Estimates, from a fitted model

# ML-estimated elastic constant C44 [GPa]; ML-estimated Debye θ [K]; ML-estimated total thermal conductivity [W/(m K)]; ML-estimated average atomic volume [Å^3]; ML-estimated melting point [kelvin]
Pd2AlSc: 55, 281, 28.4, 15.9, 1752
InAsS4: 19.4, 203, 2.06, 25, 900
Lu6Eu2La4S17: 36.2, 265, 1.23, 23, 1845
Bi7Fe8Nd21C12: 32.7, 232, 1.59, 22, 1536
Sr0.55Fe0.45O: 57, 408, 3.77, 14.1, 1831
Mg0.97Mn0.03O2H2: 22.2, 572, 13.7, 8.2, 1000
tetragonal Ni3Ti2 (I4/mmm): 50, 338, 12.0, 12.9, 1460
Ti3Sr2O8: 79, 518, 3.00, 12.4, 1942
CoSm2YbRbO6: 53, 345, 2.31, 14.5, 2045
YB2Ir2C: 42.2, 342, 24.2, 12.4, 2176
Rh2As: 55, 334, 42.3, 14.6, 1699
V2Sc: 23.7, 276, 14.7, 17.2, 1597
Nb2Mn3MgO9: 60, 501, 2.53, 11.4, 1728
IrGd: 46.0, 206, 19.5, 20, 2007
cubic Hf0.85Y0.15O1.909 (Fm-3m): 63, 452, 2.21, 11.8, 2504
K3H2NO5: 7.7, 266, 0.98, 14.5, 574
AlO (aluminium(II) oxide): 75, 656, 22.5, 12.2, 1923
hexagonal AsCl5 (arsenic(V) chloride) (P63/mmc): 3.97, 148, 1.32, 29, 248
PbMg0.52Nb0.48O3: 72, 344, 1.59, 13.0, 1593
NiC: 106, 559, 32.5, 8.6, 1373
LiCoZr: 22.5, 279, 15.3, 16.8, 1030
LaTi2: 17.8, 211, 7.6, 24, 1364